These calculated values have been blurred a little, so none is exact

- HfO2 (hafnium oxide) (No. 29), interstitial copper diffusion, polar orthorhombic, doubly positive, unpaired electrons: 1: approximate r²SCAN migration barrier (along [0 0 1]) 1.94 eV